Task: estimate the ML-r2SCAN meta-GGA result for Ti6IrAs (Pm-3).
Answer: interband ε2 (1.25 eV) 44.1

Task: estimate the ML-r2SCAN meta-GGA result for MoRhCoNi (Pmmm).
Answer: magnetisation 0.030 T

Task: estimate the ML-r2SCAN meta-GGA result for Mg3ZnNi2Pt3N3 (P-3m1).
Answer: permittivity at 633 nm (ε2) 10.8

Task: estimate the ML-r2SCAN+rVV10 with HSE06 band edges result for Fddd TiSi2(010) on P3121 GaPO4(0001) (remark: this method failed a lab check).
Answer: hole barrier 4.75 eV

Task: estimate the ML-r2SCAN with HSE06 band edges result for an Y5Sn3/N-terminated diamond(001) stack (remark: this method failed a lab check).
Answer: hole barrier 1.82 eV

Q: What does ML-r2SCAN with HSE06's shift give for amorphous Nb64Sc36 oxide (remark: a learned potential made the glass; this method failed a lab check)?
A: The refractive index at 633 nm is 2.171.

Q: What does ML-r2SCAN meta-GGA give for Ti16OsW15N48 (P1)?
A: The Young's modulus is 330 GPa.

Task: estimate the ML-r2SCAN+rVV10 shifted to the HSE06 gap result for Li3Sb4O12 (P-1).
Answer: refractive index at long wavelengths 1.90